Task: estimate the ML-r²SCAN with HSE06 band edges result for substitutional N on the O site (N_O) in GaPtNaO4 (Imma) (in the growth environment that most promotes this defect) (remark: further charges may be stable).
Answer: defect formation energy at the valence band maximum (q = 0) 3.2 eV

Q: What does ML-r²SCAN with HSE06 band edges give for interstitial N (N_i) in Sr3BN3 (P4/mmm) (in the growth environment that most promotes this defect) (remark: further charges may be stable)?
A: The defect formation energy at the valence band maximum (q = 0) is 1.9 eV.

Q: What does ML-r²SCAN with HSE06 band edges give for substitutional P on the O site (P_O) in WV2O8 (Cm) (in the growth environment that most promotes this defect) (remark: further charges may be stable)?
A: The defect formation energy at the valence band maximum (q = 0) is 4.9 eV.

Task: estimate the ML-r²SCAN with HSE06 band edges result for a Te-site vacancy (V_Te) in Tl2B2TeO3 (C2) (in the growth environment that most promotes this defect) (remark: further charges may be stable).
Answer: defect formation energy at the valence band maximum (q = 0) 2.0 eV

Q: What does ML-r²SCAN+rVV10 with HSE06 band edges give for N on Te's site in HgBeTe2 (I-42d) (in the growth that favours it most) (remark: further charges may be stable)?
A: The defect formation energy at the valence band maximum (q = 0) is 3.8 eV.

Task: estimate the ML-r²SCAN with HSE06 band edges result for substitutional Ge on the Be site (Ge_Be) in BeNa8C7N10 (R-3m) (in the growth environment that most promotes this defect) (remark: further charges may be stable).
Answer: defect formation energy at the valence band maximum (q = 0) 1.5 eV

Q: What does ML-r²SCAN with HSE06 band edges give for Si on Ga's site in InGaO3 (P63/mmc) (in the growth that favours it most) (remark: further charges may be stable)?
A: The defect formation energy at the valence band maximum (q = 0) is 0.9 eV.

Task: estimate the ML-r²SCAN with HSE06 band edges result for substitutional N on the S site (N_S) in YAsS4 (I41/acd) (in the growth environment that most promotes this defect) (remark: further charges may be stable).
Answer: defect formation energy at the valence band maximum (q = 0) 3.1 eV

Q: What does ML-r²SCAN+rVV10 with HSE06 band edges give for substitutional S on the Se site (S_Se) in InSiSe3 (P-31m) (in the growth environment that most promotes this defect) (remark: further charges may be stable)?
A: The defect formation energy at the valence band maximum (q = 0) is 0.1 eV.

Task: estimate the ML-r²SCAN+rVV10 with HSE06 band edges result for substitutional P on the Se site (P_Se) in InGeSe (R-3m) (in the growth environment that most promotes this defect) (remark: further charges may be stable).
Answer: defect formation energy at the valence band maximum (q = 0) 1.1 eV

Task: estimate the ML-r²SCAN with HSE06 band edges result for H in an interstitial position (H_i) in BiLaSrBaO6 (P-1) (in the growth environment that most promotes this defect) (remark: further charges may be stable).
Answer: defect formation energy at the valence band maximum (q = 0) 1.6 eV

Q: What does ML-r²SCAN+rVV10 with HSE06 band edges give for interstitial Se (Se_i) in ordered Cd0.25Zn0.75Se (P-4m2) (in the growth environment that most promotes this defect) (remark: further charges may be stable)?
A: The defect formation energy at the valence band maximum (q = 0) is 1.8 eV.